# Estimates from a network trained on simulations for real and hypothetical materials

Calculations on the (11-1) surface of Sr<sub>5</sub>Ga<sub>3</sub>Te<sub>2</sub>As<sub>5</sub> (space group P1, no. 1) with ML-r²SCAN yield an ionization energy of 4.12 eV.
Calculations on the (0001) surface of Nb<sub>2</sub>ZnN (space group P6<sub>3</sub>/mmc, no. 194) with an ML model of the study of adsorption in HSE06+D4 (starting from r2SCAN's structures) yield an adsorption energy of O by HSE06+D4 of -2.60 eV.
Calculations on a trigonal HfS<sub>2</sub>(0001)/monoclinic SrNb<sub>2</sub>O<sub>6</sub>(010) stack with ML-r2SCAN+rVV10 with HSE06 band edges yield a valence offset (film less substrate) of 0.79 eV.
Calculations on TiCr (space group P2/c, no. 13) with ML-GGA-PBEsol yield a bulk modulus of 174 GPa.
Calculations on interstitial Na in Ca<sub>4</sub>MgO<sub>5</sub> (space group R-3m, no. 166) with an ML model of the study of a defect (r2SCAN, against HSE06's band edges) (remark: further charges may be stable) yield a defect's formation energy in mid-gap, under the growth that favours it of 2.29 eV.
Calculations on SrSb2 (space group Cmcm) with ML-r²SCAN yield a phonon-limited resistivity at 300 K of 57 μΩ cm.
Calculations on the (10-10) surface of SrPtAs (space group P6<sub>3</sub>/mmc, no. 194) with ML-r²SCAN yield a work function of 3.96 eV.
Calculations on Ba<sub>2</sub>GdPuO<sub>6</sub> (space group Fm-3m, no. 225) (at 300 kelvin) with ML-r2SCAN+U yield an isotopically pure lattice thermal conductivity of 2.69 W/(m K).
With ML-r²SCAN, we obtain for Zr<sub>3</sub>Ti<sub>2</sub>Al (space group P4/mmm, no. 123) an energy of formation of -0.14 eV/atom.
With ML-r²SCAN, we obtain for the crystalline Nb<sub>3</sub>HfC<sub>4</sub>/a-ZrO<sub>2</sub> interface (remark: a learned potential made the glass; this method failed a lab check) an effective work function of 4.00 eV.
Calculations on Sr migration by the vacancy mechanism in Sr (space group Im-3m) (path: the easiest) with ML-r2SCAN on a learned potential's paths yield a migration barrier of 0.28 eV.
With ML-r²SCAN, we obtain for the GdB<sub>2</sub>/6H-SiC(0001) interface an interface energy of 1.54 J/m².